Surrogate-model predictions

K(110) on Zr-ended CaZrO3(010) (orthorhombic perovskite structure) by estimated r²SCAN+rVV10 (remark: this method failed a lab check: a work of adhesion's change between two substrates) -> ideal work of separation 0.62 J/m2
orthorhombic CaH2(100)/rhombohedral AlF3(01-12) interface by estimated r²SCAN+rVV10 -> ideal work of separation 1.28 J/m2
CaCO3(10−14) covered by Sr(001) by estimated r²SCAN+rVV10 (remark: this method failed a lab check: a work of adhesion's change between two substrates) -> ideal work of separation 0.54 J/m2
TiSi2(001) [Fddd]/tetragonal AgInS2(110) interface by estimated r²SCAN+rVV10 (remark: this method failed a lab check: work of separation) -> ideal work of separation 1.39 J/m2
trigonal SiTe2(01-11)/L12 VIr3(100) interface by estimated r²SCAN+rVV10 -> ideal work of separation 3.64 J/m2
orthorhombic CrB(010)/tetragonal CoPt(001) interface by estimated r²SCAN+rVV10 -> ideal work of separation 5.56 J/m2
Pd2Si(11−21) covered by Pd(001) by estimated r²SCAN+rVV10 (remark: this method has passed no lab check, and failed one on pairs that react) -> ideal work of separation 3.64 J/m2
CsCl-type NdCd(100)/marcasite-type NiSb2(010) interface by estimated r²SCAN+rVV10 -> ideal work of separation 2.72 J/m2